Estimated by a model fitted to DFT

When the Ge monovacancy as a nearest neighbour of Pt at a site normally held by Ge in diamond-cubic Ge [Fd-3m] is calculated with estimated HSE06, the neutral binding energy is 1.65 eV.
When a Mo_In substitution paired with S replacing a P atom in zinc-blende InP [F-43m] is calculated with estimated HSE06, the binding energy (Fermi level at the valence band's top) is -0.82 eV.
We ran ML-estimated HSE06 on Ca on Si's site next to O on Si's site in α-quartz SiO2 and found that its charge-conserving binding energy for Ca_Si(-2) + O_Si(-2) → Ca_Si–O_Si(-4) is -0.88 eV.
When interstitial Cr in the first coordination shell of Be on the C sublattice in diamond is calculated with surrogate HSE06, the binding energy in the neutral charge state is 7.97 eV.
We ran ML-HSE06 on Sb in place of one Si atom beside P substituting for C in 4H-SiC and found that its binding energy at E_F = the valence band's top is -0.74 eV.
We ran estimated HSE06 on a complex of the Li-on-Ge substitution and Te on the O sublattice at nearest-neighbour separation in α-quartz GeO2 and found that its charge-conserving binding energy for Li_Ge(0) + Te_O(+1) → Li_Ge–Te_O(+1) is 6.38 eV.
We ran ML-HSE06 on a selenium atom occupying an oxygen site beside germanium at an aluminum site in α-Al2O3 [R-3c] and found that its binding energy for Ge_Al(-2) + Se_O(0) → Ge_Al–Se_O(-2) is 0.87 eV.
We ran ML-estimated HSE06 on the first-neighbour pair formed by Zr substituting for Ga and one Sc atom in place of a host Ga atom in beta-Ga2O3 [C2/m] and found that its binding energy (positive if they attract) (Sc_Ga(0) + Zr_Ga(+1) → Sc_Ga–Zr_Ga(+1)) is 0.08 eV.
When a complex of an Ag_B substitution and an O atom at an interstitial site in cubic BN is calculated with surrogate HSE06, the binding energy (positive if they attract) (Ag_B(-1) + O_i(0) → Ag_B–O_i(-1)) is 0.88 eV.
When a single In atom replacing Hf in the first coordination shell of Y occupying one Hf site in baddeleyite-type HfO2 is calculated with ML-estimated HSE06, the fixed-charge binding energy for In_Hf(-1) + Y_Hf(-1) → In_Hf–Y_Hf(-2) is -0.15 eV.
When the Si-on-Ga substitution in the first coordination shell of F on the As sublattice in zinc-blende GaAs is calculated with estimated HSE06, the binding energy of the +1 complex is 0.58 eV.
We ran ML-predicted HSE06 on the Au_Si-Mg_Ge complex in zinc-blende SiGe [F-43m] (an ordered alloy) and found that its energy gain upon Au_Si(-1) + Mg_Ge(0) → Au_Si–Mg_Ge(-1) is 1.25 eV.
When the Nb_Zn-P_Zn complex in InGaZnO4 [P2/m] (an ordered alloy) is calculated with ML-predicted HSE06, the binding energy at E_F = mid-gap is -1.81 eV.
When Na at an interstitial site directly beside Mg on the Si sublattice in silicon is calculated with ML-predicted HSE06, the binding energy of the +1 complex is 0.52 eV.
We ran surrogate HSE06 on the N_i defect directly beside the Sr-on-B substitution in cubic BAs [F-43m] and found that its energy lowering upon pairing, Sr_B(-1) + N_i(-1) → Sr_B–N_i(-2) is -0.26 eV.
When tantalum replacing a zirconium atom beside indium at a zirconium site in monoclinic ZrO2 is calculated with ML-HSE06, the neutral binding energy is 4.26 eV.
We ran ML-predicted HSE on interstitial H next to interstitial vanadium (V, which isn't a vacancy) in β-Si3N4 [P63/m] and found that its complex binding energy for neutral defects (energy released on pairing) is 2.94 eV.
We ran ML-HSE06 on the nearest-neighbour pair of the F_i defect and the Te-on-O substitution in wurtzite BeO and found that its neutral binding energy is 2.18 eV.
When a nearest-neighbor pair of a F_O substitution and a Ca_In substitution in bixbyite In2O3 is calculated with surrogate HSE06, the binding energy (positive if they attract) (between neutral defects) is 2.72 eV.
When the Ga_O-Mg_Al pair in rhombohedral LaAlO3 [R-3c] is calculated with ML-predicted HSE06, the fixed-charge binding energy (q = +2) is 0.94 eV.
We ran ML-estimated HSE06 on O substituting for N next to Y in place of one Al atom in wurtzite AlN and found that its charge-neutral pair binding energy is 0.92 eV.
When the Sn_Sr-Be_i pair in tetragonal SrTiO3 is calculated with ML-HSE06, the binding energy in the neutral charge state is 0.39 eV.
We ran ML-estimated HSE06 on Te replacing an O atom beside Sr in place of one Cu atom in Cu2O [Pn-3m] and found that its binding energy associated with Sr_Cu(+1) + Te_O(0) → Sr_Cu–Te_O(+1) is 0.31 eV.
When Ba on Zr's site next to Be on Zr's site in Hf0.5Zr0.5O2 in hafnia's polar orthorhombic form, with Hf and Zr in alternate (001) planes is calculated with surrogate HSE06, the binding energy of the complex formed via Ba_Zr(0) + Be_Zr(-1) → Ba_Zr–Be_Zr(-1) is 2.06 eV.
When a complex of As replacing a P atom and interstitial K in zinc-blende GaP is calculated with surrogate HSE06, the binding energy with the Fermi level at the conduction band's bottom is 0.05 eV.
We ran ML-predicted HSE06 on the nearest-neighbour pair of the Cu_Ti substitutional defect and S substituting for O in anatase TiO2 and found that its energy lowering upon pairing, Cu_Ti(-3) + S_O(+4) → Cu_Ti–S_O(+1) is 2.58 eV.
We ran surrogate HSE06 on the W-on-Sc substitution next to the Mg_Sc substitutional defect in bixbyite Sc2O3 and found that its E_B (neutral) is 4.33 eV.
We ran ML-estimated HSE06 on La in place of one Ga atom paired with S substituting for As in CuAu-I ordered InGaAs2 [P-4m2] (an ordered alloy) and found that its binding energy (attraction positive) for La_Ga(0) + S_As(+1) → La_Ga–S_As(+1) is 0.32 eV.
We ran surrogate HSE06 on the nearest-neighbour configuration of the Ga_i defect and one Ga atom in an interstitial position in wurtzite GaN and found that its neutral binding energy is 1.37 eV.
When a complex of Sn at a Mg site and a Fe atom at an interstitial site in rock-salt MgO is calculated with surrogate HSE06, the neutral-state association energy is 0.6 eV.
We ran ML-HSE06 on Si on Zn's site next to interstitial Fe in wurtzite ZnO [P63mc] and found that its pair binding energy at total charge +4 is -1.71 eV.
We ran ML-HSE on S on O's site next to interstitial vanadium (V, which isn't a vacancy) in alpha-SnO [P4/nmm] and found that its association energy (positive if bound) for (S_O–vanadiumᵢ)[3+] formed from S_O[0] + vanadiumᵢ[3+] is 0.13 eV.